Surrogate-model predictions

Calculations on the P2$_1$/m TaSe$_3$(001)/P-3m1 SrZn$_2$P$_2$(0001) interface with ML-predicted r2SCAN+rVV10 (remark: this method failed a lab check: work of separation) yield a separation work of 0.5 J/m^2.
Calculations on the Pnma FeB(210)/Fm-3m SrO(100) interface with ML-predicted r2SCAN+rVV10 (remark: this method failed a lab check: work of separation) yield a separation work of 0.9 J/m^2.
Calculations on the Pm-3m CuAu$_3$(110)/Pm-3m SrTiO$_3$(100) interface with ML-predicted r2SCAN+rVV10 (remark: this method failed a lab check: work of separation) yield a separation work of 1.2 J/m^2.
Calculations on the P6$_3$/mmc Na$_3$P(0001)/R-3m Bi$_2$Se$_3$(0001) interface with ML-predicted r2SCAN+rVV10 yield a separation work of 0.5 J/m^2.
Calculations on P63/mmc PtSb(10-11) on P42/mnm RuO2(110) with ML-predicted r2SCAN+rVV10 yield a separation work of 1.5 J/m^2.
Calculations on the P6$_3$/mmc NbSe$_2$(0001)/P-3m1 SrMg$_2$Sb$_2$(0001) interface with ML-predicted r2SCAN+rVV10 (remark: this method failed a lab check: work of separation) yield a separation work of 0.7 J/m^2.
Calculations on R-3m B6As(10-11) on Pn-3m Cu2O(110) with ML-predicted r2SCAN+rVV10 yield a separation work of 1.6 J/m^2.
With ML-predicted r2SCAN+rVV10, we obtain for F-43m AgI(110) on I4/mmm Ca4Sb2O(001) a separation work of 0.6 J/m^2.
With ML-predicted r2SCAN+rVV10, we obtain for the Pm-3m Fe$_4$N(110)/Im-3m Li(110) interface a separation work of 2 J/m^2.
With ML-predicted r2SCAN+rVV10, we obtain for the Fm-3m NdSb(100)/Fm-3m CoSi$_2$(111) interface a separation work of 1.8 J/m^2.
Calculations on the Fm-3m Rh(110)/I4/m Zr$_5$Te$_4$(100) interface with ML-predicted r2SCAN+rVV10 yield a separation work of 3.5 J/m^2.
Calculations on the Fm-3m GeTe(111)/Cmm2 V$_2$MoO$_8$(010) interface with ML-predicted r2SCAN+rVV10 yield a separation work of 1.3 J/m^2.
With ML-predicted r2SCAN+rVV10, we obtain for Ti-ended Ti$_3$AlC$_2$(0001) with a Ni(001) overlayer (remark: this method has passed no lab check, and failed one on pairs that react) an ideal work of separation (W$_{sep}$) of 5.3 J/m^2.
Calculations on the Pm-3m ZrRu(100)/Fm-3m GeTe(100) interface with ML-predicted r2SCAN+rVV10 (remark: this method failed a lab check: work of separation) yield a separation work of 3.3 J/m^2.
Calculations on the Fm-3m La(100)/P6$_3$/mmc SrCuAs(10-10) interface with ML-predicted r2SCAN+rVV10 (remark: this method failed a lab check: work of separation) yield a separation work of 1.5 J/m^2.
Calculations on the P-6m2 ZrTe(10-11)/Pnma BaI$_2$(001) interface with ML-predicted r2SCAN+rVV10 (remark: this method failed a lab check: work of separation) yield a separation work of 0.8 J/m^2.
Calculations on the P6/mmm YGa$_2$(0001)/Pm-3m NbO(100) interface with ML-predicted r2SCAN+rVV10 yield a separation work of 2.7 J/m^2.
Calculations on the Pm-3m HfRu(110)/P4$_2$/mnm RuO$_2$(101) interface with ML-predicted r2SCAN+rVV10 yield a separation work of 4.3 J/m^2.
Calculations on the I4/mcm Zr$_2$Ni(110)/P6$_3$/mmc Ti$_3$AlC$_2$(0001) interface with ML-predicted r2SCAN+rVV10 yield a separation work of 3.8 J/m^2.
With ML-predicted r2SCAN+rVV10, we obtain for the Pm-3m TiIr$_3$(110)/P6$_4$22 TaSi$_2$(10-10) interface a separation work of 6 J/m^2.
Calculations on the Im-3m Cr(110)/Pm-3m BaMoO$_3$(100) interface with ML-predicted r2SCAN+rVV10 yield a separation work of 3.1 J/m^2.
Calculations on the Pnma TiB(001)/P-31c Ti$_3$O(0001) interface with ML-predicted r2SCAN+rVV10 yield a separation work of 4.8 J/m^2.
With ML-predicted r2SCAN+rVV10, we obtain for Zn(0001) on SiC(10−10) (4H structure) (remark: this method failed its lab check) an ideal work of separation (W$_{sep}$) of 2 J/m^2.
With ML-predicted r2SCAN+rVV10, we obtain for the Cmcm SrSn(001)/Fm-3m Rh(111) interface a separation work of 2.4 J/m^2.